Estimates from a network trained on simulations for real and hypothetical materials (not first-principles results)

compound	space group	system	theory	remark	result
MgNbAgSnPd4	I23, cubic	V(Nb)^{0} defect, Nb-rich	ML-DFT-r2SCAN	-	formation energy 1.11 eV
IrO2	P3221	interstitial O	ML-r²SCAN with HSE06 band edges	further charges may be stable	transition level above valence band (+1/0) 0.52 eV
LiYS2	R-3m, rhombohedral	(10-17) surface plane	ML-r²SCAN+rVV10	-	surface energy 0.64 J/m²
AuGa2Te4	P-42m, tetragonal	gold vacancy diffusion, path: the easiest	ML-r²SCAN on a learned potential's paths	-	migration barrier 0.81 eV